A fitted model's guesses (not simulated directly)

[ML-r2SCAN] Hg1 S1 Se3 Tb6 (Pmma): plasma frequency = 2.49 eV
[ML-r2SCAN+rVV10] Au1 Sb1 Sr2 (Cmcm): plasma frequency = 1.19 eV
[ML-r2SCAN] Al4 Ba4 La3 Rh4 Sc3 (R3m): plasma frequency = 1.81 eV
[ML-r2SCAN] Co1 La1 Sn3 (I-4): plasma frequency = 2.13 eV
[ML-r2SCAN] C1 Nb3 P1 (Cmcm): plasma frequency = 4.26 eV
[ML-r2SCAN] Au6 Ca16 Ni4 Rh6 Sr1 (P3m1): plasma frequency = 2.15 eV
[ML-r2SCAN] Ni3 Zn1 Zr4 (Pmm2): plasma frequency = 3.01 eV
[ML-r2SCAN] Ni1 Pd3 (I4/mmm): plasma frequency = 5.54 eV